Estimates for ideal, clean interfaces

MgPd(111)/BaMg₂As₂(0001) stack by surrogate r2SCAN+rVV10 (remark: this method failed a lab check: work of separation) -> interface separation energy 2.2 J m⁻²